Surrogate-model predictions

| Crystal | Symmetry | System | Functional | Result |
|---|---|---|---|---|
| diamond cubic Si | Fd-3m | Pt on Si's site next to interstitial Fe | ML-HSE06 | complex binding energy for total charge -1 0.91 eV |
| B3 AlAs | - | Mn-on-Al substitution next to the I-on-As substitution | ML-predicted HSE06 | reaction energy gain for I_As(+2) + Mn_Al(0) → I_As–Mn_Al(+2) 0.5 eV |